crystal  space group  method  remark  predicted bandgap energy [eV]
Br₆Cl₂Cs₃H₄Sc  P2₁, #4  ML-HSE06  -  4.93
PtRb  P2₁/c, #14  ML-HSE06  -  0.37
Cs₂GaN₄Tc  I4̄, #82  ML-HSE06  -  2.28
Cu2CrTe2  P-3m1  ML-HSE06+D3  -  0.00
Br₃I₃N₂  Pm, #6  ML-HSE06  -  1.75
Cl₁₀Cs₄ORu₂  Pbca, #61  ML-HSE06  -  1.84
PrRbSe₄Si  P2₁, #4  ML-HSE06  4f levels left out  3.04
Cl₄₆Cr₂Cs₇Mn₁₅  P2₁, #4  ML-HSE06  -  2.57
Cu₂S₂Te  C2/m, #12  ML-HSE06+D3  -  0.00
Na2CaCu6Ir4O19  P2/m  ML-HSE06  -  0.06
Ga₆In₁₇O₃₆Y  P1, #1  ML-HSE06  -  2.95
C8H4N8In2  C2/c  ML-HSE06  -  3.91
Ba₃Fe₂O₆  Cmce, #64  ML-HSE06  -  3.72
At₂OTa  C2/m, #12  ML-HSE06  -  1.27
GeK₃PTe₇  P1̄, #2  ML-HSE06  -  1.43
AgAs₃S₅  C2/m, #12  ML-evGW0  -  0.88
BeBrI  P1̄, #2  ML-HSE06  -  5.33
AgAuPo₄Pt₂  C2/c, #15  ML-HSE06  -  0.00
Ba₆Ga₃S₁₅Sb₃Se  R3̄m, #166  ML-HSE06  -  2.21
LaTa3W2MoS12  P21/m  ML-HSE06  -  1.25
Bi₃Cu₃PbS₁₄Si₃  I4̄, #82  an ML model of an optimally tuned hybrid with spin-orbit coupling  -  1.46
RbFrIn2Te4  I422  ML-HSE06  -  1.91
Al4Rh2S9  P63/mmc  ML-HSE06  -  1.99
ClF₈H₂K  C2/m, #12  ML-HSE06  -  5.35